Surrogate-model predictions

| crystal | symmetry | system | theory | remark | result |
|---|---|---|---|---|---|
| zinc-blende SiGe | - | complex formed by substitutional Mg on the Ge site and a vacant Si site, an ordered alloy | estimated DFT-HSE06 | shallow levels aren't counted | ε(0/1-) − E_v 0.41 eV |
| 2H-MoS2 | P63/mmc | Nb on Mo's site next to P on Mo's site | ML-DFT-HSE06 | shallow levels aren't counted | ε(0/1-) − E_v 0.12 eV |
| CuAu-type GaInAs2 | - | complex formed by substitutional Li on the In site and interstitial N, an ordered alloy | ML-DFT-HSE06 | shallow levels aren't counted | ε(1+/0) − E_v 0.05 eV |
| ZrHfO4 | Pc, #7 | complex formed by substitutional Ti on the Hf site and interstitial Mn, an ordered alloy | surrogate DFT-HSE06 | shallow levels aren't counted | ε(0/1-) − E_v 3.91 eV |
| bixbyite In2O3 | Ia-3, #206 | complex formed by substitutional N on the O site and interstitial Co | estimated DFT-HSE06 | shallow levels aren't counted | ε(4+/2+) − E_v 0.63 eV |
| monoclinic HfO2 | P21/c, #14 | complex formed by substitutional Ca on the Hf site and interstitial C | ML-predicted DFT-HSE06 | shallow levels aren't counted | ε(1-/2-) − E_v 3.62 eV |
| bromellite (BeO) | - | complex formed by substitutional Y on the Be site and a Be self-interstitial | estimated DFT-HSE06 | shallow levels aren't counted | ε(3+/1+) − E_v 5.23 eV |
| diamond cubic Si | - | complex formed by interstitial Cu and interstitial Mn | ML-predicted DFT-HSE06 | shallow levels aren't counted | ε(1+/0) − E_v 0.7 eV |
| hexagonal La2O3 | P-3m1, #164 | complex formed by interstitial H and interstitial Mn | surrogate DFT-HSE06 | shallow levels aren't counted | ε(1-/2-) − E_v 4.57 eV |
| zinc-blende InP | F-43m | Ga on In's site next to O on P's site | ML-DFT-HSE06 | shallow levels aren't counted | ε(1+/0) − E_v 1.23 eV |
| zircon (ZrSiO4) | - | complex formed by substitutional Fe on the Zr site and substitutional Sr on the Si site | estimated DFT-HSE06 | shallow levels aren't counted | ε(2+/1+) − E_v 0.4 eV |
| 2H-WSe2 | P63/mmc, #194 | complex formed by substitutional Ca on the W site and substitutional Ga on the W site | ML-DFT-HSE06 | shallow levels aren't counted | ε(2-/3-) − E_v 0.99 eV |
| 2H-WS2 | P63/mmc | Ti on W's site next to interstitial C | ML-DFT-HSE06 | shallow levels aren't counted | ε(0/1-) − E_v 1.34 eV |
| beta-Si3N4 | P63/m | Mg on Si's site next to Na on Si's site | ML-estimated DFT-HSE06 | shallow levels aren't counted | ε(1+/0) − E_v 0.46 eV |
| cubic Sc2O3 | Ia-3 | Ag on Sc's site next to Zr on Sc's site | surrogate DFT-HSE06 | shallow levels aren't counted | ε(0/1-) − E_v 1.69 eV |
| rutile SnO2 | P42/mnm | Ca on Sn's site next to Fe on Sn's site | ML-estimated DFT-HSE06 | shallow levels aren't counted | ε(0/1-) − E_v 1.22 eV |